Estimates, from a fitted model

ML-estimated band gap E_g [electron volts]:
K2Pt0.75Mn0.25I6O18, 2.12
KInGe0.92Si0.08O4, 4.02
MgTa2V1.9P0.1O11, 2.75
Zr2RuNiBi2, 0.45
Sr2TiO3Cl2 (P4/nmm), 3.41
Si0.95Ga0.05 (Fd-3m), 0.98
Ge0.28Sn0.72O2 (P42/mnm), 3.82
Li0.95Na0.05LaO2, 5.38
Y2CLi2O2, 1.83
Cs2AgBiBr5.5I0.5, 2.21
YAgS2, 2.59
GaLi0.6Cu0.4Se2 (I-42d), 2.30
Cs2Sn0.89In0.01I5.99 (Fm-3m), 1.25
Si2.98C0.02N4, 5.28
Ni0.9Zn2.1P2O8 (P21/c), 4.83
BaCdSiS4, 3.74
Cu1.47Ag0.53CdSnS4, 1.38
SrMg4S5, 4.24
Al1.85Ga0.15ZnS4, 3.60
K2TiTe2S, 1.07
BiTaO2N, 1.48
Sr2ZrSe2S2 (I4/mmm), 1.40
GaSiCsSe4 (I-4), 3.03
BaCd0.5Zn1.5As2, 0.55
BaZr0.6Ti0.4O3, 3.40
SrNd2Hf0.3Ti2.7O10, 3.41
TeS2Br12, 2.18
Sn0.98TePb0.02, 0.19
CsCd4Ga3.05In1.95Te12, 1.54
Li2ZrWO6, 3.87
Nd3RhO7, 0.98
Sn0.5Ge0.5Se, 0.95